ML-r2SCAN+U predicts that TiAs2S4 (No. 84) has an in-plane (ab) electron effective mass of 1.32 m0.

ML-r2SCAN meta-GGA gives PdIr5Sc6 (No. 65) a ratio of absorption cross-section to particle volume for a small sphere suspended in water at wavelengths of 400 to 700 nm of 22.6 μm²/μm³.